Surrogate-model predictions

NiMnSb (110) on a Cu3NbSe4 (110) substrate / estimated r2SCAN+rVV10 (remark: this method failed a lab check: work of separation) / separation work: 1.29 J/m2
Mg (10-10) on a Ru2Si (100) substrate / estimated r2SCAN+rVV10 / separation work: 3.39 J/m2
CuBS2 (103) on a PdF4 (100) substrate / estimated r2SCAN+rVV10 / separation work: 1.42 J/m2
Ru (0001) on a MgAg (100) substrate / estimated r2SCAN+rVV10 / separation work: 3.03 J/m2